At the ML-r2SCAN+rVV10 level, 30.3In₂O₃·21.2Ga₂O₃·34.8SnO₂·13.6HfO₂ glass (remark: a learned potential made the glass) shows an energy of formation from the elements of -2.03 eV/atom.
According to ML-r2SCAN+rVV10 with HSE06 band edges, P42/mnm RuO2(100) on R-3c Ga2O3(0001) (remark: this method failed a lab check) has an electron Schottky barrier of 2.79 eV.